According to an ML model of a dielectric-dependent hybrid + SOC, the junction between β-(AlxGa1−x)2O3 (x = 0.25) and β-(AlxGa1−x)2O3 (x = 0.625), strained to β-In0.5Ga1.5O3 (010) (remark: this method failed a lab check) has a barrier height for holes going from β-Al0.5Ga1.5O3 to β-Al1.25Ga0.75O3 of 0.17 eV. At the ML-r2SCAN+rVV10 level, a film of trigonal MgCl2(0001) on tetragonal SnO2(110), lattice match 2 (remark: this method failed a lab check) shows a work of separation (WoS) of 0.24 J m⁻². According to an ML model of the study of adsorption in HSE06 (starting from r2SCAN's structures), the (001) surface of V3Rh2Pt3 (Immm) has a ΔE_S* (HSE06) of -1.96 eV. At the ML-r²SCAN level, Y2ZnRh4Ge3 (#115) shows a plasma energy of 3.96 eV. At the ML-r2SCANh level, Pu2PaO6 (#216) shows a ΔEf of -3.82 eV/atom. At the ML-r2SCAN+U+rVV10 level, Cs2FeAuI6 (#139) shows a predicted Eg of 0.49 eV. According to ML-DD-RSH-CAM, a nitrogen-site vacancy in SrSiN2 (#15) (remark: further charges may be stable) has a trap level Et − Ev (0/-) of 4.04 eV. At the ML-r²SCAN level, LaBr2F (Pnma) shows a total (electronic + ionic) dielectric constant of 11.1. According to ML-r²SCAN, Si0.9Ta0.08Al0.02O1.145N0.59 glass (remark: a learned potential made the glass) has a predicted Eg (with band tails) of 2.57 eV. At the ML-r²SCAN level, a Rh2Si/AlSb(110) Schottky contact shows an interface energy per unit area of 0.42 J m⁻². At the ML-HSE level, RbAsP2O8 (P-3) shows an optical dielectric constant of 2.59. At the ML-r²SCAN level, LiCa3Ni8O16 (P1) shows a predicted Eg of 0.26 eV. According to ML-r²SCAN, the (100) surface of BaLa2ScC2O (Cmcm) has a γ_surf of 0.47 J m⁻². According to ML-r2SCAN+rVV10, Ag3CuS2 (#166) has a predicted Eg of 1.68 eV. At the ML-r2SCAN+rVV10 level, Rb3NaTh2Te6 (#12) shows a predicted Eg of 2.11 eV. According to ML-r²SCAN, the (021) surface plane of KCuHfSe3 (#63) has an ionization potential of 4.43 eV. According to an ML model of the study of a defect (r2SCAN, against HSE06's band edges), lithium in an interstitial position in CuZn2AlSe4 (#121) (remark: further charges may be stable) has a defect formation energy (DFE) with EF at the center of the band gap, under defect-favoring growth conditions of 1.07 eV. According to ML-HSE, the (11-20) surface of SrAl2In2PtF18 (R-3m) (from the bulk band edges) has an ionization potential of 10.74 eV. According to ML-r²SCAN, SrAu4Sn (#12) has a shear modulus G of 16.8 GPa. At the ML-r2SCAN+rVV10 level, TaTiSi4 (#38) shows an incompressibility of 161 GPa. According to ML-r²SCAN, CdSeO4 (#14) has a κL (avg., isotopically pure, 300 K, r2SCAN-BTE) of 1.36 W m⁻¹ K⁻¹. At the ML-r2SCAN+rVV10 with HSE06 band edges level, a cubic SiC2N4(100)/PdNiBi(110) (F-43m) stack, lattice match 3 shows a barrier height for holes going from SiC2N4 to PdNiBi of -1.80 eV. At the ML-r²SCAN level, the (100) surface plane of V2GeO4 (#227) shows a γ_surf of 1.31 J m⁻². According to ML-r2SCAN+rVV10, bilayer AlNiTe4 (remark: this method failed a lab check) has a reversible work of separation per unit interface area of 0.379 J m⁻².